Machine-learning estimates for possibly hypothetical materials (not first-principles results)

P21/c PrCuS2(001) on Pm-3m SrTiO3(110) by ML-r2SCAN+rVV10 with HSE06 band edges (remark: 4f levels left out) -> band offset VBM(PrCuS2) − VBM(SrTiO3) 2.33 eV